* NaSn2 (space group Fd-3m): ML-r2SCAN real part ε1 of the complex permittivity for 633 nm light -18.1
* K3(SiO3)H (space group R-3c, No. 167): ML-r2SCAN highest lattice vibrational frequency 1746 1/cm